Surrogate-model predictions

We ran estimated HSE06 on the Na_Mo-Si_S pair in bulk 2H-MoS2 (remark: shallow levels aren't counted) and found that its transition level for -1/-2 relative to the VBM is 1.13 eV.

When the Ca_Hf substitutional defect adjacent to Cd at a site normally held by Hf in HfZrO4 (space group Pc) (an ordered alloy) is calculated with surrogate HSE06 (remark: shallow levels aren't counted), the ε(0/-1) measured down from the conduction band edge is 4.57 eV.

When O on Al's site next to a vacancy of Al in θ-Al2O3 is calculated with ML-predicted HSE06, the binding energy (positive if they attract) (Fermi level at mid-gap) is 1.69 eV.

When W occupying one In site immediately neighbouring the Ta-on-Ga substitution in InGaZnO4 (space group P2/m) (an ordered alloy) is calculated with ML-estimated HSE06 (remark: shallow levels aren't counted), the +4/+3 charge-state transition energy above the VBM is 2.05 eV.

When a complex of a single W atom replacing Ga and one Ga atom in place of a host Sb atom at nearest-neighbour separation in zinc-blende GaSb is calculated with surrogate HSE06, the binding energy (attraction positive) for Ga_Sb(-1) + W_Ga(+1) → Ga_Sb–W_Ga(0) is 0.86 eV.

We ran surrogate HSE06 on the Nb_Zn substitutional defect and substitutional Cl on the O site side by side in wurtzite ZnO (space group P63mc) (remark: shallow levels aren't counted) and found that its transition level for +3/+2 relative to the VBM is 1.48 eV.

When S migration by the vacancy mechanism in SnO (space group P4/nmm) (tetragonal, on O's site, paired with a vacancy of O, charge 0) is calculated with ML-r2SCAN, the diffusion barrier is 1.96 eV.

We ran ML-estimated r2SCAN on Ti migration by the interstitial mechanism in Si2N2O (space group Cmc21) (orthorhombic, charge +1) and found that its rate-limiting migration barrier is 0.78 eV.

We ran ML-HSE06 on the nearest-neighbour configuration of the Si monovacancy and the Co interstitial in silicon and found that its pair binding energy at total charge -2 is 2.01 eV.

We ran ML-HSE06 on Cd on Al's site next to interstitial Ni in wurtzite AlN (space group P63mc) and found that its Fermi-level-dependent binding energy at mid-gap is 0.73 eV.

When an extra, interstitial lithium atom paired with interstitial lithium in alpha-quartz GeO2 (space group P3121) is calculated with surrogate HSE06 (remark: shallow levels aren't counted), the +2/0 level relative to the VBM is 3.78 eV.

When the As interstitial in the -1 charge state in ZnSe (zinc-blende) is calculated with ML-HSE06, the activation energy for migration is 0.73 eV.

When the Fe_Si-Mg_Hf complex in HfSiO4 (space group I41/amd) is calculated with ML-HSE06 (remark: shallow levels aren't counted), the ε(+2/+1) above the valence band maximum is 0.21 eV.

We ran ML-predicted HSE06 on one Cd atom in place of a host Mg atom adjacent to Cl substituting for O in rock-salt MgO (remark: shallow levels aren't counted) and found that its energy of the +1/0 transition above the valence band top is 5.75 eV.

When the Al_Zr-P_O complex in monoclinic ZrO2 (space group P21/c) is calculated with estimated HSE06, the binding energy with pair and constituents neutral is 3.32 eV.

When a complex of beryllium in place of one lanthanum atom and zirconium on the lanthanum site in A-La2O3 is calculated with ML-HSE06 (remark: shallow levels aren't counted), the +3/+2 charge-state transition energy above the VBM is 0.31 eV.